Compound, Space group, Functional, Absorptive part of the interband relative permittivity at 1.25 eV
Ba2MgAl18Rh, P63/mmc, ML-r²SCAN, 54.5
intermetallic HfRhPdSn, No. 216, ML-r²SCAN, 17.8
intermetallic YAl3, No. 194, ML-r²SCAN, 33.5
Ni2AuSnS4 (nickel gold tin sulfide), No. 121, ML-r²SCAN, 10.1
CaSrScSi3 (calcium strontium scandium silicide), No. 69, ML-r²SCAN, 13.6
intermetallic NbV2Mo2, No. 166, ML-r²SCAN, 43.3
intermetallic NiPtSn2, No. 164, ML-r²SCAN, 19.0
ScIrTe6 (scandium iridium telluride), No. 12, ML-r²SCAN, 21.9
Ta4W3Pt, Pmmm, ML-r²SCAN, 42.3
intermetallic Sc6Zn5Al, No. 71, ML-r²SCAN, 15.9
SrRhGe2 (strontium rhodium germanide), No. 38, ML-r²SCAN, 19.7
La6Sn2AsSe3, C2/m, ML-r2SCAN+rVV10, 11.5
Ce8CP3S4, No. 166, ML-r²SCAN, 5.20
intermetallic Y2In8CuIr6, No. 69, ML-r²SCAN, 23.6
intermetallic Sc3FeIr2Sn3, No. 189, ML-r²SCAN, 24.2
intermetallic Mg2Al5Zn5, No. 12, ML-r²SCAN, 48.0
intermetallic FeAg8, No. 139, ML-r²SCAN, 27.0
intermetallic YLaRh4Ga4, No. 123, ML-r²SCAN, 25.0
CaY2Rh2, P4/mbm, ML-r²SCAN, 28.6
intermetallic CaIrPtGa2, No. 129, ML-r²SCAN, 28.4
intermetallic Mg2In3Zn2, No. 12, ML-r²SCAN, 49.7
FeCo3O4 (iron cobalt oxide), No. 123, ML-r²SCAN, 5.51
Sr2C, P-31m, ML-r²SCAN, 9.5
Ti6AlSb2 (titanium aluminum antimonide), No. 189, ML-r²SCAN, 37.1
ZnFe3Ni3GeAu, No. 111, ML-r2SCAN+rVV10, 23.4
intermetallic La3Mg2Co2, No. 12, ML-r²SCAN, 31.4
Sc3In4Se4 (scandium indium selenide), No. 5, ML-r2SCAN+rVV10, 20.4
Ta3C2Fe, No. 164, ML-r²SCAN, 33.0
intermetallic Mg5Cu4Ag, No. 123, ML-r²SCAN, 11.7
Ac3AsSe2, No. 71, ML-r2SCAN+rVV10, 0.478
Y3Zn2Si4 (yttrium zinc silicide), No. 12, ML-r²SCAN, 24.8
Cu4As (copper arsenide), No. 121, ML-r²SCAN, 36.0